Q: What does ML-r²SCAN give for Ni9SnSi2 (P4/mmm, tetragonal)?
A: The spin polarization of the current is 16 %.

Q: What does ML-r²SCAN give for YFe6Ag6 (Immm, orthorhombic)?
A: The spin polarization of the current is 59 %.